Compound & Symmetry & System & Theory & Remark & Result \\
\hline
Ge/MgS0.9375Se0.0625 on InP(001) & - & - & ML-HSE06 + SOC & this method failed a lab check & VBM of the first layer relative to the second layer 2.5 eV \\
TiS2 & P41212 & neutral S vacancy, S-rich & ML-r²SCAN & - & defect formation enthalpy ΔH$_f$ 1.7 eV \\
amorphous 81SiO$_2$–10.7B$_2$O$_3$–8.3P$_2$O$_5$ (mol%) & - & - & ML-r²SCAN & a learned potential made the glass & ε$_s$ 3.8 \\
amorphous Hf$_{0.77}$Lu$_{0.23}$O$_{1.54}$N$_{0.23}$ & - & - & ML-r²SCAN+rVV10 & a learned potential made the glass & density (d) 9.6 g/cm3 \\
orthorhombic Au1 In1 Ir3 Sb3 Te14 & Pmmm & - & ML-r²SCAN+rVV10 & - & predicted E$_g$ 0.0 eV \\
amorphous 49.3Ta$_2$O$_5$–50.7ZrO$_2$ (mol%) & - & - & ML-r²SCAN with HSE06's shift & a learned potential made the glass; this method failed a lab check & predicted optical gap E$_{opt}$ from Tauc extrapolation 4.7 eV \\
R-3m Ge4As2Te7(0001) on P-3m1 CaZn2P2(0001) & - & - & ML-r²SCAN+rVV10 with HSE06 band edges & - & VBM of the film relative to the substrate 0.0 eV \\
tetragonal Ba$_3$TiS$_5$(001) covered by rock-salt KF(100) & - & - & ML-r²SCAN+rVV10 & this method failed a lab check & interface separation energy 0.4 J/m^2 \\